Surrogate-model predictions

{"compound": "AlN", "system": "calcium–chromium complex (Ca(Al)–Cr(i))", "method": "ML-predicted hybrid DFT (HSE06)", "complex binding energy for Ca(Al)^{×} + Cr(i)^{••} ⇌ (Ca(Al)–Cr(i))^{••} (energy cost of separating the pair) [eV]": 1.59}
{"compound": "4H-SiC", "space_group": "P63mc", "system": "Zn on Si's site next to a vacancy of C", "method": "estimated hybrid DFT (HSE06)", "complex binding energy for Zn(Si)′′ + v(C)^{×} ⇌ (Zn(Si)–v(C))′′ (energy cost of separating the pair) [eV]": 1.42}
{"compound": "monoclinic ZrO2", "system": "selenium–strontium complex (Se(O)–Sr(Zr))", "method": "ML-predicted hybrid DFT (HSE06)", "complex binding energy for Se(O)^{×} + Sr(Zr)′′ ⇌ (Se(O)–Sr(Zr))′′ (energy cost of separating the pair) [eV]": 0.39}
{"compound": "molybdenite (MoS2)", "space_group": "P63/mmc", "system": "chlorine–gallium complex (Cl(S)–Ga(Mo))", "method": "ML-estimated hybrid DFT (HSE06)", "complex binding energy for Cl(S)^{•} + Ga(Mo)′′ ⇌ (Cl(S)–Ga(Mo))′ (energy cost of separating the pair) [eV]": 1.53}
{"compound": "diamond cubic Si", "space_group": "Fd-3m", "system": "Ag on Si's site next to S on Si's site", "method": "ML-estimated hybrid DFT (HSE06)", "complex binding energy for Ag(Si)′ + S(Si)^{•} ⇌ (Ag(Si)–S(Si))^{×} (energy cost of separating the pair) [eV]": 2.31}
{"compound": "sapphire (Al2O3)", "system": "boron–carbon complex (B(Al)–C(Al))", "method": "surrogate hybrid DFT (HSE06)", "complex binding energy for neutral defects (energy cost of separating the pair) [eV]": 1.01}
{"compound": "BN", "space_group": "F-43m", "system": "Ge on B's site next to Ta on B's site", "method": "ML-predicted hybrid DFT (HSE06)", "complex binding energy for p-type limit, EF = Ev (energy cost of separating the pair) [eV]": -1.4}
{"compound": "diamond-cubic Ge", "space_group": "Fd-3m", "system": "Be on Ge's site next to Sn on Ge's site", "method": "estimated hybrid DFT (HSE06)", "complex binding energy for neutral defects (energy cost of separating the pair) [eV]": 0.01}
{"compound": "ZnO", "system": "sodium–sodium complex (Na(Zn)–Na(i))", "method": "estimated hybrid DFT (HSE06)", "complex binding energy for n-type limit, EF = Ec (energy cost of separating the pair) [eV]": 0.74}
{"compound": "monoclinic HfO2", "space_group": "P21/c", "system": "lanthanum–selenium complex (La(Hf)–Se(O))", "method": "surrogate hybrid DFT (HSE06)", "complex binding energy for La(Hf)′ + Se(O)^{×} ⇌ (La(Hf)–Se(O))′ (energy cost of separating the pair) [eV]": 0.4}
{"compound": "tetragonal SnO", "system": "gallium–hafnium complex (Ga(Sn)–Hf(Sn))", "method": "ML-predicted hybrid DFT (HSE06)", "complex binding energy for Ga(Sn)^{•} + Hf(Sn)^{×} ⇌ (Ga(Sn)–Hf(Sn))^{•} (energy cost of separating the pair) [eV]": 0.03}
{"compound": "Si2N2O", "space_group": "Cmc21", "system": "gallium–magnesium complex (Ga(O)–Mg(Si))", "method": "estimated hybrid DFT (HSE06)", "complex binding energy for Ga(O)^{×} + Mg(Si)′′ ⇌ (Ga(O)–Mg(Si))′′ (energy cost of separating the pair) [eV]": 0.4}